Neural-network predictions for real and hypothetical materials.

We ran ML-DFT-r2SCAN on La3Mn4Si4 (space group Immm) and found that its universal anisotropy index (5G_V/GR + KV/KR − 6) is 0.195.